Predictions of a model fitted to DFT

1. Na3Ag2Ga4 (space group No. 12): ML-r²SCAN shear modulus 19.6 GPa
2. amorphous Ta-Al-Te-Mg-O (cation ratio Ta:Al:Te:Mg = 47:28:20:5): ML-r²SCAN (remark: a learned potential made the glass) zero-frequency dielectric constant 14.3
3. Na4Ag2BiP (space group No. 38): ML-r²SCAN electron effective mass m* 0.250 m₀
4. amorphous NbTaO5 on 4H-SiC: ML-r²SCAN with hybrid band edges (remark: a learned potential made the glass; this method failed a lab check) conduction band discontinuity ΔEc (positive if higher in NbTaO5) -0.01 eV
5. LuVGe3 (space group I4mm): ML-r²SCAN shear modulus 55 GPa
6. amorphous Hf84Si16 oxide: ML-r²SCAN (remark: a learned potential made the glass) zero-frequency dielectric constant 16.0
7. TiMnIn4 (space group No. 216): ML-r²SCAN shear modulus 24.7 GPa
8. rubidium iodide (100) (Fm-3m)/Cs2HgO2(001) (I4/mmm) junction: ML-r²SCAN+rVV10 with HSE06 band edges valence band discontinuity ΔEv (positive if higher in RbI) -1.07 eV
9. amorphous bismuth-nitrogen-hydrogen (38 at.% Bi, 38 at.% N and 24 at.% H, density 2.178 g/cm³): ML-r²SCAN+rVV10 (remark: a learned potential made the glass) E_form 0.01 eV per atom
10. AgZnGaSe3 (space group Cc), (101) surface: ML-r²SCAN surface energy γ 0.35 J/m2
11. Mn2TeSe4 (space group No. 189): ML-r²SCAN estimated band-gap energy 0.00 eV
12. W(110) on Ta2C(01−12) (anti-CdI2 structure): ML-r²SCAN+rVV10 (remark: this method failed a lab check) ideal work of separation 4.42 J/m2
13. barium fluoride (111) (Fm-3m)/Y6WO12(01-12) (R-3) junction: ML-r²SCAN+rVV10 with HSE06 band edges valence band discontinuity ΔEv (positive if higher in BaF2) -2.86 eV
14. Y2Fe3Al (space group No. 194), (10-11) surface: ML-DFT-LDA surface energy γ 1.82 J/m2
15. amorphous gallium-selenium-sulfur (8 at.% Ga, 68 at.% Se and 24 at.% S): ML-r²SCAN with HSE06's shift (remark: a learned potential made the glass; this method failed a lab check) estimated E_Tauc 1.48 eV
16. amorphous tin-germanium-tellurium (11 at.% Sn, 14 at.% Ge and 75 at.% Te): ML-r²SCAN+rVV10 (remark: a learned potential made the glass) E_form 0.04 eV per atom
17. UFeAs2 (space group No. 11), (20-1) surface: ML-r²SCAN electron work function 4.39 eV
18. SrCaNb9Zn8 (space group No. 2): ML-r²SCAN orientation-averaged linear expansion coefficient α(300 K) 10.7 ppm/K
19. HfSiS contact to monolayer zirconium triselenide: ML-r²SCAN+rVV10 unrelaxed work of separation W_sep 0.34 J/m2
20. La3Ac (space group No. 139), (114) surface: ML-r²SCAN electron work function 2.98 eV
21. Sn2SbAs3 (space group No. 71): ML-r²SCAN Drude plasma frequency 8.01 eV
22. Sc6TeO12 (space group R-3), (0001) surface: ML-r²SCAN ionisation energy 7.04 eV
23. CuSe2P3 (space group No. 9), (010) surface: ML-RPBE RPBE Ead(OOH) 3.43 eV
24. monolayer PtS2 on IrTe2: ML-r²SCAN+rVV10 unrelaxed work of separation W_sep 0.33 J/m2
25. Ir(001) on BaF2(111) (fluorite structure): ML-r²SCAN+rVV10 (remark: this method failed a lab check) ideal work of separation 0.66 J/m2
26. Mo3Tc4RuAl2 (space group No. 123): ML-GGA-PBEsol estimated band-gap energy 0.00 eV
27. crystalline Au3Ta on an a-HfO2 substrate, interfacial oxygen 4.5 nm⁻²: ML-r²SCAN (remark: a learned potential made the glass; this method failed a lab check) effective metal work function 4.97 eV
28. HgSrS2 (space group No. 31), point defect La_{Hg}, in the growth limit that most favours this defect: ML-r²SCAN with HSE06 band edges (remark: further charges may be stable) defect formation energy at mid-gap 0.77 eV
29. Au3Zn on aluminum nitride (0001): ML-r²SCAN with HSE06 band edges (remark: this method failed a lab check) barrier height ΦBn 2.37 eV
30. Mg2In6Ag3Sb3 (space group No. 63): ML-GGA-PBEsol intrinsic resistivity at 300 K 47 uOhm cm
31. RaMgSiAs10 (space group No. 3), migration of the Mg interstitial, ion charge: 2, path: the easiest: ML-r²SCAN on a learned potential's paths migration energy ΔEm 0.59 eV
32. amorphous As55Al8Se37: ML-HSE (remark: a learned potential made the glass) estimated gap without tail states 1.96 eV